Q: What does ML-r2SCAN+rVV10 give for orthorhombic perovskite SrNbO3(010) deposited on AlB2-type YbSi2(11-21) (remark: this method failed a lab check)?
A: The work of interfacial separation is 1.77 J/m^2.